Calculated results with some random noise added

monoclinic HfO2, Ca-on-Hf substitution immediately neighbouring a single O vacancy
functional: approximate HSE06
charge transition level (0/-1) below the conduction band minimum: 1.44 eV

θ-Al2O3, complex of Hf in place of one Al atom and N on the O site
functional: approximate HSE06
distance of the +1/0 level below the conduction band: 4.96 eV

HfZrO4 [Pc], single O vacancy directly beside the Y-on-Zr substitution, an ordered alloy
functional: approximate HSE06
transition level below conduction band (+1/0): 1.71 eV